Estimates from a network trained on simulations for real and hypothetical materials (not calculations).

Zn3AlCoO6 [R3m]
functional: ML-DFT (r2SCAN)
electron effective mass along c: 3 m0

C9H15PO [P2_1]
functional: ML-r2SCAN+rVV10
energy separation to the next conduction band: 0.0 eV